Compound  Space group  Method  589 nm absorption coefficient due to k-conserving transitions [per μm]
Si18H12Br2  P2_1/c, No. 14  ML-r2SCAN+rVV10 shifted to the HSE06 gap  0.0
Cu2WTe4  P-42m, No. 111  ML-r2SCAN+rVV10 shifted to the HSE06 gap  23.1
Mg2WN3  Cmc21  ML-r2SCAN shifted to the HSE06 gap  6.7
Sc2In7GaSe14  Cm, No. 8  ML-r2SCAN+rVV10 shifted to the HSE06 gap  4.2
Na2Ru(OH)6  P-1, No. 2  ML-r2SCAN+rVV10 shifted to the HSE06 gap  0.0
Ga2MgTiO6  R-3, No. 148  ML-r2SCAN shifted to the HSE06 gap  0.0
ZnGa2GeN4  I-42m, No. 121  ML-r2SCAN shifted to the HSE06 gap  0.0
Tl2ZrI5Br  I4mm, No. 107  ML-r2SCAN+rVV10 shifted to the HSE06 gap  0.0
RaSr2PbF8  I4/mmm, No. 139  ML-r2SCAN shifted to the HSE06 gap + SOC  0.0
RbZnAs3O9  R32, No. 155  ML-r2SCAN shifted to the HSE06 gap  0.0
NaSr3In2P3O14  Pna2_1, No. 33  ML-r2SCAN shifted to the HSE06 gap  0.0
Ba2AsPHF  P-1, No. 2  ML-r2SCAN+rVV10 shifted to the HSE06 gap  3.4
C6H21Cl3N2  P2_1, No. 4  ML-r2SCAN+rVV10 shifted to the HSE06 gap  0.0
GeHfS3  Ama2, No. 40  ML-r2SCAN+rVV10 shifted to the HSE06 gap  1.0
TlBiIn2Br6  P2_1/c, No. 14  ML-r2SCAN+rVV10 shifted to the HSE06 gap  0.0
Sr3BN3  P4/mmm, No. 123  ML-r2SCAN shifted to the HSE06 gap  2.2
C5H4CaN2O5  P2_1/c, No. 14  ML-r2SCAN+rVV10 shifted to the HSE06 gap  0.0
NiS6F2  C2/m, No. 12  ML-r2SCAN+rVV10 shifted to the HSE06 gap  0.0
FeV(BO3)2  P312  ML-r2SCAN+U shifted to the HSE06 gap  0.0
C12H13BrN2O  Pmn2_1, No. 31  ML-r2SCAN+rVV10 shifted to the HSE06 gap  0.0
Ba2SrSnTe4  P2/m, No. 10  ML-r2SCAN+rVV10 shifted to the HSE06 gap  0.0
C6H4N4S3  P21/c  ML-r2SCAN+rVV10 shifted to the HSE06 gap  0.0
Ba4HfTh3As2P6  Ibca, No. 73  ML-r2SCAN+rVV10 shifted to the HSE06 gap  25.2
Ag3Y7S12  C2/m  ML-r2SCAN shifted to the HSE06 gap  0.0
Mg(OH)F  P212121  ML-r2SCAN shifted to the HSE06 gap  0.0
Na2K2OsO6  P-31m  ML-r2SCAN shifted to the HSE06 gap  0.0
Cd2MgWO6  P2_1/c, No. 14  ML-r2SCAN+U shifted to the HSE06 gap  0.0
Cu2TeI2  P-1  ML-r2SCAN+rVV10 shifted to the HSE06 gap  35.5
Li2CdZrF8  Pnma  ML-r2SCAN shifted to the HSE06 gap  0.0
CsP2Se3  Pnma, No. 62  ML-r2SCAN+rVV10 shifted to the HSE06 gap  0.0
Sm2(SO3)3  P-1, No. 2  ML-r2SCAN shifted to the HSE06 gap  0.0
CuMnInO3  R3m, No. 160  ML-r2SCAN+U shifted to the HSE06 gap  1.3